Output of a DFT surrogate for materials that may not exist (not first-principles results).

[ML-r2SCAN+rVV10] amorphous Ag37Zn36W27 oxide (remark: a learned potential made the glass): ρ = 6.96 g/cc
[ML-r2SCAN+rVV10 with HSE06 band edges] P21/m TaSe3(10-1) on P63/mmc SrAgP(10-10), fit 2 (remark: this method failed a lab check): φBn = 1.08 eV
[ML-r2SCAN+rVV10 with HSE06 band edges] Ta (110) deposited on BeSiN2 (010) (remark: this method failed a lab check): φBn = 3.02 eV
[ML-HSE06 hybrid DFT] K2Sb3Te6Th in Amm2, no. 38: estimated energy gap = 0.51 eV
[ML-r2SCAN+rVV10] amorphous Sb81Zr19 oxide (remark: a learned potential made the glass): energy of formation = -1.82 eV per atom
[ML-r2SCAN+rVV10] (211)-oriented ordered MgTe0.25S0.75 surface in P-43m, no. 215: γ_surf = 0.83 J/m2
[ML-DFT (PBEsol)] AsBaO6Te in P312, no. 149: room-temperature resistivity = 77 micro-ohm cm
[ML-r2SCAN meta-GGA] CdGa4O7 in C2/c, no. 15: average lattice thermal conductivity κL at 300 K without isotope scattering (Boltzmann transport equation, r2SCAN) = 5.3 W/(m·K)
[ML-r2SCAN meta-GGA] Ir2RuV3 in P4/mmm, no. 123: ωp = 5.34 eV
[ML-r2SCAN meta-GGA] shandite-type Pb2Pd3Se2: estimated energy gap = 0.00 eV
[ML-r2SCAN meta-GGA] Cu in Fm-3m, dilute Al solute: enthalpy of solution from the pure element = -0.76 eV
[ML-HSE06 + SOC] InP1−xSbx (x = 0.0625)/AlAs1−xSbx (x = 0.4375) heterojunction (substrate: GaP0.875Sb0.125(001)) (remark: this method failed a lab check): conduction-band offset (AlAs0.5625Sb0.4375 minus InP0.9375Sb0.0625) = 0.11 eV
[ML-r2SCAN+rVV10] Sn4Te3S in R3m (remark: without LO-TO splitting): highest-frequency Γ mode without LO–TO splitting = 180 cm-1
[ML-HSE06 hybrid DFT] Pt7V in I4/mmm, no. 139: estimated energy gap = 0.00 eV
[ML-DD-RSH-CAM] KMgS2SeY in R3m, no. 160, chlorine at the sulfur position (ClS) (remark: further charges may be stable): E(0/1-) - E_VBM = 3.92 eV
[ML-r2SCAN meta-GGA] HfPd5 in Cmmm, no. 65: B0 = 187 GPa
[ML-r2SCAN+rVV10] SnPu2O6 in C2/m, (10-1) surface: ionization potential = 5.70 eV
[ML-r2SCAN with HSE06 band edges] Al2O7Sb2Sr in R32, no. 155, aluminum-on-antimony antisite (AlSb), in the growth limit that most favours this defect (remark: further charges may be stable): formation energy with the Fermi level at midgap = 1.71 eV
[ML-r2SCAN with HSE06 band edges] WIr3 on H-terminated diamond(110) (remark: this method failed a lab check): φBn = 4.90 eV
[ML-HSE06 hybrid DFT] C8H5IO8Sr in C2/c: estimated energy gap = 3.58 eV
[ML-r2SCAN with HSE06's shift] non-crystalline S44Ge27Te24Sn5 (remark: a learned potential made the glass; this method failed a lab check): estimated Tauc gap = 1.03 eV
[ML-r2SCAN meta-GGA] Co5Pt in Cmmm, no. 65: G-modulus = 97 GPa
[ML-r2SCAN meta-GGA] C2S7Sc9SiU4 in P-6m2, no. 187: ωp = 1.65 eV
[ML-r2SCAN+rVV10] non-crystalline Ge56Se29Si11Te4 (remark: a learned potential made the glass): tensile modulus = 50.1 GPa